Output of a DFT surrogate for possibly hypothetical materials (not calculations):

Calculations on the In0.9375Al0.0625P/In0.0625Al0.9375As heterojunction grown on In0.25Al0.75As(001) with ML-HSE06 + spin-orbit coupling (remark: this method failed a lab check) yield a valence band offset of In0.9375Al0.0625P with respect to In0.0625Al0.9375As of 0.01 eV.

Calculations on an As_Se center in monoclinic Be3Cd2Se5 (space group C2) with ML-r²SCAN+rVV10 with HSE06 band edges (remark: further charges may be stable) yield an ε(-/0) − Ev of 0.91 eV.

With ML-r²SCAN+rVV10, we obtain for Ba2Mn9RuSe12S6 (space group P2/m) (remark: without LO-TO splitting) a highest optical phonon frequency at Γ of 340 cm⁻¹.

Calculations on SbYGaAlO6 (space group P3m1) with ML-DFT-r2SCAN yield a modulus of rigidity of 68 GPa.

Calculations on monoclinic CoNa3F6 (space group C2/m) with ML-r²SCAN+U and HSE06 yield an optical dielectric constant of 2.01.

With ML-DFT-r2SCAN, we obtain for the (321) surface of Zn49Pd21Pb (space group Im-3m) a workfunction of 4.31 eV.

With ML-r²SCAN+rVV10 with HSE06 band edges, we obtain for Os(0001) deposited on Ta2O5(111) (B-type pentoxide type) a ΦBn of 1.37 eV.

Calculations on a neutral O vacancy in Te3PbRh8O16 (space group Pm) (O-rich) with ML-DFT-r2SCAN yield an E_f of 2.46 eV.

With ML-r²SCAN+rVV10, we obtain for amorphous Ge13Sb29Se4Te54 (remark: a learned potential made the glass) a Young's modulus of elasticity of 21.6 GPa.

Calculations on hexagonal Os3Nb2Zr3 (space group P63/mcm) with ML-DFT-r2SCAN yield a plasma energy ħω_p (r2SCAN) of 3.06 eV.

With ML-r²SCAN+rVV10, we obtain for rhombohedral Pa2O2SeS2 (space group R-3m) an effective mass of electrons of 3.1 m_0.

With ML-r²SCAN+rVV10, we obtain for V3Sb(100) on an YOF(01-12) substrate (remark: this method failed a lab check) an interfacial work of separation of 1.32 J m-2.

With ML-DFT-r2SCAN, we obtain for the cubic Mo3V (111) surface (space group Pm-3n) a workfunction of 4.03 eV.

Calculations on the BiOCl(001)/HfS3(001) heterojunction with ML-r²SCAN+rVV10 with HSE06 band edges yield a valence band offset of BiOCl with respect to HfS3 of -1.64 eV.

With ML-r²SCAN+rVV10, we obtain for amorphous Si0.56Al0.21Ti0.18P0.05O1.92 (remark: a learned potential made the glass) a mass density ρm of 2.54 g/cm³.

Calculations on monoclinic Zn4AlN (space group C2/c) with ML-DFT-r2SCAN yield a B0 of 92 GPa.

With ML-r²SCAN+D4, we obtain for the rhombohedral Sb4S3 (11-23) surface (space group R-3m) a workfunction of 4.39 eV.

Calculations on orthorhombic Al9Sn3Nd2 (space group Cmcm) with ML-DFT-r2SCAN (remark: 4f levels left out) yield a predicted energy gap of 0.00 eV.

Calculations on ML Sb2Te3 supported on ZrN(100) with ML-r²SCAN+rVV10 with HSE06 band edges (remark: this method failed a lab check) yield a ΦBn of -0.44 eV.

Calculations on triclinic Pd3Bi2In2Sr2Ba2 (space group P1) with ML-DFT-r2SCAN yield a B0 of 41.2 GPa.

With ML-DFT-r2SCAN, we obtain for Sn2SeS (space group Cm) a predicted energy gap of 0.63 eV.

Calculations on orthorhombic RhVSb (space group Pnma) with ML-DFT-r2SCAN yield an E_f of -0.42 eV atom⁻¹.

With ML-r²SCAN+U+rVV10, we obtain for post-spinel Mn3O4 a hole effective mass of 4.7 m_0.

Calculations on monoclinic GaHgAgSe3 (space group Cc) with ML-DFT-r2SCAN yield a B0 of 52 GPa.

Calculations on the rhombohedral Al4Zn (11-20) surface (space group R-3m) with an ML model of the study of adsorption in HSE06 (starting from r²SCAN's structures) yield a HSE06 ΔE_ads(S) of -1.52 eV.

With ML-r²SCAN+rVV10, we obtain for monoclinic Sn4AsSe7 (space group Cm) a modulus of rigidity of 17.2 GPa.

With ML-DFT-r2SCAN, we obtain for amorphous HfSiO4 with a crystalline W3AlC4 overlayer (remark: a learned potential made the glass) an unrelaxed work of separation of 1.13 J m-2.

With ML-DFT-r2SCAN, we obtain for the carbon–hydrogen anti-site defect pair in triclinic C16H16O3 (space group P-1) (charge: 0) a swap energy ΔE_swap for two nearby atoms of 1.11 eV.

With ML-DFT-r2SCAN, we obtain for Cs2H2Po (space group C2/c) a modulus of rigidity of 5.7 GPa.

Calculations on ScIr on top of AlGaN2(000-1) with ML-r²SCAN with HSE06 band edges (remark: this method failed a lab check) yield a ΦBn of 1.82 eV.

With ML-DFT-r2SCAN, we obtain for amorphous Si0.61Al0.39OxNy (N/(N+O) = 0.1) (remark: a learned potential made the glass) a predicted Eg (with band tails) of 3.99 eV.

With ML-HSE06 + spin-orbit coupling, we obtain for the InAs0.875P0.125/InP heterojunction grown on InAs(001) (remark: this method failed a lab check) a conduction band offset of InP with respect to InAs0.875P0.125 of 0.40 eV.